Predictions of a model fitted to DFT for real and hypothetical materials:

ML-r2SCAN+rVV10 with HSE06 band edges run on Ge(110) (Fd-3m)/AlGa3N4(010) (Cm) [wurtzite (11-20)] finished: valence-band edge of Ge above that of AlGa3N4 = 2.34 eV
ML-r²SCAN run on BiCu5Sc12 [P-4, no. 81] finished: ρ(300 K) = 213 μΩ-cm